Please note that all values here are machine-learned estimates of the indicated method's results, not actual calculations or measurements. Some random noise has been added.

According to ML-predicted r²SCAN+rVV10, the interfacial work of separation for Al3Sc(111) on anti-CdI2-structured tantalum hemicarbide (0001) with 6.5 aluminum atoms per square nanometre where the two meet (remark: this method has passed no lab check, and failed one on pairs that react) equals about 2.6 J m⁻².
This section concerns palladium(111) bonded to spinel-structured magnesium aluminate (001) with an amount of nitrogen equivalent to 1/2 ML in between (remark: this method failed a lab check: a work of adhesion's change between two substrates), whose relaxed work of separation (impurity left on the energetically preferred surface) in ML-predicted r²SCAN+rVV10 is 0.3 J m⁻².
[ML-predicted r2SCAN] The relaxed separation work for silver(111) bonded to α-MoB-structured tungsten monoboride (112) with 2.6e14 atoms/cm² of chlorine in between (remark: not checked against measurements) is 0.6 J m⁻².
The ML-predicted r2SCAN number for the work of separation of a layer of nickel monoaluminide (110) on a substrate of rhenium diboride-structured rhenium diboride (11-20) with a sheet density of 6.7e14 chlorine atoms per cm² sandwiched between them (remark: not checked against measurements) is 0.33 J m⁻².
The table lists the ML-predicted r2SCAN work of separation (relaxed separated slabs minus the joined interface, per unit area, with the impurity on its preferred side) for tin(100) in contact with fluorite-structured cobalt disilicide (110) across an interface containing a sheet density of 1.0e15 fluorine atoms per cm² (remark: not checked against measurements) as about 0.03 J m⁻².
As for titanium nitride (001) on sinoite-structured disilicon dinitride oxide (110) with 4.0e14 atoms/cm² of chlorine between them (remark: this method failed its lab check), the relaxed interfacial work of separation with ML-predicted r²SCAN+rVV10 comes out at 0.50 J m⁻².
